Approximate values from a learned model for materials that may not exist

When cesium thulium sulfide (Cs₃TmS₃) in C2/m, monoclinic (at 300 kelvin) is calculated with ML-r2SCAN+rVV10, the monoisotopic lattice thermal conductivity is 0.55 W m-1 K-1. We ran ML-DFT-r2SCAN on strontium cadmium oxide (Sr₃CdO₄) in C2/c, monoclinic and found that its lattice contribution to the thermal conductivity at room temperature (directional average, single isotope per element, r2SCAN + BTE) is 4.0 W m-1 K-1. We ran ML-DFT-r2SCAN on Cs₂NaGdHF₅ in I4mm, tetragonal (at 300 kelvin) and found that its monoisotopic lattice thermal conductivity is 1.32 W m-1 K-1. When NbOF₃ in Pc, monoclinic (at 300 kelvin) is calculated with ML-r2SCAN+rVV10, the monoisotopic lattice thermal conductivity is 2.26 W m-1 K-1. When NaBiOF₂ in Cmcm, orthorhombic (at 300 kelvin) is calculated with ML-DFT-r2SCAN, the monoisotopic lattice thermal conductivity is 2.27 W m-1 K-1. We ran ML-DFT-r2SCAN on Ge₂SiSe₆ in C2/c, monoclinic (temperature: 300) and found that its lattice contribution to the thermal conductivity at room temperature (directional average, single isotope per element, r2SCAN + BTE) is 0.94 W m-1 K-1. When Sr₂(TlO₃)F in P6₃/m, hexagonal (at 300 kelvin) is calculated with ML-DFT-r2SCAN, the monoisotopic lattice thermal conductivity is 2.07 W m-1 K-1. We ran ML-DFT-r2SCAN on CuMg₂BS₄ in I-4, tetragonal and found that its lattice contribution to the thermal conductivity at room temperature (directional average, single isotope per element, r2SCAN + BTE) is 6.7 W m-1 K-1. We ran ML-DFT-r2SCAN on Ba₃MgSc₂SnP₆O₂₄ in P-1, triclinic (temperature: 300) and found that its lattice contribution to the thermal conductivity at room temperature (directional average, single isotope per element, r2SCAN + BTE) is 1.78 W m-1 K-1. When tantalum nitride (Ta₃N₅) in C2/c, monoclinic (at 300 kelvin) is calculated with ML-DFT-r2SCAN, the monoisotopic lattice thermal conductivity is 10.8 W m-1 K-1. We ran ML-DFT-r2SCAN on strontium titanium vanadium oxide (SrTiV₂O₈) in C2/c, monoclinic (at 300 kelvin) and found that its monoisotopic lattice thermal conductivity is 2.19 W m-1 K-1. We ran ML-r2SCAN+rVV10 on BaSiSe₄ in P-1, triclinic (at 300 kelvin) and found that its monoisotopic lattice thermal conductivity is 0.68 W m-1 K-1. When Ce3Au3Bi4 in I-43d (at 300 K) is calculated with ML-r2SCAN+rVV10, the monoisotopic lattice thermal conductivity is 1.47 W m-1 K-1. We ran ML-DFT-r2SCAN on orthorhombic NdCrO₃ (at 300 kelvin) and found that its monoisotopic lattice thermal conductivity is 8.8 W m-1 K-1. We ran ML-r2SCAN+rVV10 on lanthanum gold sulfide (LaAuS₂) in Pnnm, orthorhombic (at 300 kelvin) and found that its monoisotopic lattice thermal conductivity is 1.60 W m-1 K-1. When C₁₂H₃₀O₂₄Sm₂ in P-1, triclinic (at 300 kelvin) is calculated with ML-DFT-r2SCAN, the monoisotopic lattice thermal conductivity is 1.51 W m-1 K-1. When sodium barium tin telluride (Na₂BaSnTe₄) in P2₁2₁2, orthorhombic (temperature: 300) is calculated with ML-r2SCAN+rVV10, the lattice contribution to the thermal conductivity at room temperature (directional average, single isotope per element, r2SCAN + BTE) is 0.47 W m-1 K-1. When InGeSiP in R3m (at 300 K) is calculated with ML-DFT-r2SCAN, the monoisotopic lattice thermal conductivity is 43 W m-1 K-1. We ran ML-DFT-r2SCAN on lithium lutetium fluoride (LiLuF₄) in P3, trigonal (temperature: 300) and found that its lattice contribution to the thermal conductivity at room temperature (directional average, single isotope per element, r2SCAN + BTE) is 3.3 W m-1 K-1. We ran ML-DFT-r2SCAN on ordered BeTe₀.₇₅S₀.₂₅ in P-4m2, tetragonal (at 300 kelvin) and found that its monoisotopic lattice thermal conductivity is 47 W m-1 K-1. We ran ML-r2SCAN+rVV10 on TlSI in Pmmn, orthorhombic (at 300 kelvin) and found that its monoisotopic lattice thermal conductivity is 0.62 W m-1 K-1. When platinum titanium oxide (PtTi₂O₆) in P2₁/c, monoclinic (at 300 kelvin) is calculated with ML-DFT-r2SCAN, the monoisotopic lattice thermal conductivity is 8.5 W m-1 K-1. We ran ML-r2SCAN+rVV10 on magnesium cadmium beryllium sulfide (MgCdBe₂S₄) in I-42m, tetragonal (at 300 kelvin) and found that its monoisotopic lattice thermal conductivity is 12.8 W m-1 K-1. We ran ML-r2SCAN+rVV10 on InGeAsS in P3m1, trigonal (at 300 kelvin) and found that its monoisotopic lattice thermal conductivity is 15.1 W m-1 K-1.